Estimates, from a fitted model

For each compound: ML-estimated bulk modulus B [gigapascals]; ML-estimated melting temperature T_m [kelvin]; ML-estimated isotropic shear modulus [GPa]
LaAg0.96Cu0.04Sb2, 71 1416 33.2
TlBi3, 38.4 540 9.6
K2Sr(CO3)2, 40.9 1119 19.1
BCrO4, 39.9 990 32.9
Na(H3VO4)(HSeO4), 30.6 578 17.5